Properties predicted by machine learning (not calculations).

Calculations on Ti2AlN on an AlSb(110) substrate with ML-DFT-r2SCAN yield an interface energy of 0.4 J/m².
Calculations on Ti3Pb on amorphous HfSiO4 with ML-DFT-r2SCAN (remark: a learned potential made the glass) yield a unrelaxed work of separation of 1.1 J/m².
With ML-r2SCAN+rVV10 with HSE06 band edges, we obtain for the Al(100)/Cs2ZrCl6(111) interface (remark: this method failed a lab check) an electron barrier of 1.2 eV.
Calculations on Rh2Si on a H-terminated diamond(111) substrate with ML-DFT-r2SCAN yield an interface energy of 0.7 J/m².
With ML-r2SCAN+rVV10, we obtain for amorphous Ge0.091B0.875N0.034:H (12 at.% H, ρ = 2.464 g/cm³) (remark: a learned potential made the glass) a Young's modulus of 310 GPa.
Calculations on Fm-3m Cu(100) on Pm-3m KMnF3(100) with ML-r2SCAN+rVV10 (remark: this method failed a lab check) yield a work of separation of 0.8 J/m².
Calculations on the (001) monoclinic Ni3Au2Zn4 surface (C2/m, #12) with ML-DFT-r2SCAN yield a work function of 4.6 eV.
With ML-r2SCAN+rVV10, we obtain for R-3m NaTmS2(0001) on Fm-3m GeTe(111) (remark: this method failed a lab check) a work of separation of 0.5 J/m².